Surrogate-model predictions

zinc-blende GaSb (F-43m), vacancy of Sb next to interstitial K by ML-estimated HSE06 (remark: shallow levels aren't counted) → transition level above valence band (0/-1) 0.68 eV
C (Fd-3m), Y on C's site next to interstitial vanadium (V, which isn't a vacancy) by surrogate HSE06 (remark: shallow levels aren't counted) → transition level above valence band (+3/+2) 0.14 eV
InGaZnO<sub>4</sub> (P2/m), aluminum–hafnium complex (Al<sub>Zn</sub>–Hf<sub>In</sub>), an ordered alloy by ML-HSE06 → binding energy (positive if they attract) (Fermi level at the conduction band's bottom) -0.19 eV
α-quartz SiO<sub>2</sub> (P3<sub>2</sub>21), silver–beryllium complex (Ag<sub>Si</sub>–Be<sub>i</sub>) by surrogate HSE06 → binding energy (positive if they attract) (Fermi level at the conduction band's bottom) 1.68 eV
4H-SiC (P63mc), Au on Si's site next to interstitial Cu by ML-estimated HSE06 (remark: shallow levels aren't counted) → transition level below conduction band (0/-1) 1.82 eV
zinc-blende AlAs (F-43m), calcium–manganese complex (Ca<sub>Al</sub>–Mn<sub>Al</sub>) by ML-HSE06 → binding energy (positive if they attract) (Ca_Al(-1) + Mn_Al(+1) → Ca_Al–Mn_Al(0)) 0.48 eV
TiO2 (I41/amd), Ni migration by the interstitial mechanism, anatase, charge +1 by ML-predicted HSE06 → migration barrier 0.59 eV
wurtzite GaN, vacancy–lithium complex (Vac<sub>Ga</sub>–Li<sub>i</sub>) by ML-HSE06 (remark: shallow levels aren't counted) → transition level above valence band (-1/-2) 1.47 eV